Learned estimates of DFT results for materials that may not exist

[ML-HSE06 on a learned potential's paths] Li2PbNpO6 (R3), Li migration by the vacancy mechanism, charge: 3, path: the easiest: migration energy = 1.18 eV
[ML-r2SCAN+rVV10] monoclinic MnAlFCl4 (#12): hole effective mass = 6.9 m₀